Formula & Symmetry & Theory & Bulk resistivity at room temperature [μΩ-cm] \\
\hline
tetragonal TaInN & P4/nmm & ML-DFT-PBEsol & 17.5 \\
orthorhombic SrCu4Ge2 & Cmmm & ML-DFT-PBEsol & 11.5 \\
cubic TaRu2 & Fd-3m & ML-DFT (r2SCAN) & 100 \\
Rb2Cu5Sn5Ge6Mo9 & P1 & ML-DFT (r2SCAN) & 146 \\
Sc9Ti3Co4Pb6 & P1 & ML-DFT-PBEsol & 164 \\
Cr2BC & Cmcm & ML-DFT (r2SCAN) & 47 \\
Cu7P & Fm-3m & ML-DFT (r2SCAN) & 9.4 \\
Y10CoZn3 & P63/mmc & ML-DFT-PBEsol & 228 \\
cubic Ba2CaAuO6 & Fm-3m & ML-DFT (r2SCAN) & 92 \\
rhombohedral Sc6HfTe7 & R-3m & ML-DFT (r2SCAN) & 86 \\
Zr2TaNbP2 & P4/nmm & ML-PBEsol+SOC & 25.8 \\
cubic NiSi & P213 & ML-DFT (r2SCAN) & 38.6 \\
orthorhombic La6ZnSi2 & Immm & ML-DFT-PBEsol & 289 \\
tetragonal Rh2Si & I4/mmm & ML-DFT (r2SCAN) & 7.6 \\
La5Y3In5Ni2Ag3 & Cmc21 & ML-DFT (r2SCAN) & 157 \\
tetragonal CoPd3 & I4/mmm & ML-DFT-PBEsol & 5.3 \\
hexagonal YFe5 & P6/mmm & ML-DFT (r2SCAN) & 18.6 \\
Ba3PBr2 & Cmmm & ML-PBEsol+SOC & 38.0 \\
ScAg4Sn & F-43m & ML-DFT (r2SCAN) & 45.1 \\
orthorhombic Y3Sc2Si3P & Pnma & ML-DFT (r2SCAN) & 105 \\
hexagonal Ce2Nd3Zn5In3Au2 & P-6m2 & ML-PBEsol+SOC & 107 \\
orthorhombic SmTlSi & Cmcm & ML-DFT (r2SCAN) & 31.4 \\
K2RaAg2 & P63/mmc & ML-DFT (r2SCAN) & 26.6 \\
tetragonal Ti9C5N5 & P-4 & ML-DFT (r2SCAN) & 26.2 \\
tetragonal Li2HfRh2Ag & P4/mmm & ML-DFT (r2SCAN) & 8.1 \\
Nb3Sn2B4 & Cmmm & ML-DFT (r2SCAN) & 21.9 \\
orthorhombic Zr2N & C2221 & ML-DFT (r2SCAN) & 58 \\
cubic Ti3Al2O & P4132 & ML-DFT (r2SCAN) & 99 \\
orthorhombic ScTi2Ga2Co2C & Cmmm & ML-DFT (r2SCAN) & 66 \\
tetragonal ScPtSb3 & I4mm & ML-DFT (r2SCAN) & 42.5 \\
LuIr4 & I4/m & ML-DFT (r2SCAN) & 52 \\
Th3P4-type La3Se4 & - & ML-DFT (r2SCAN) & 313 \\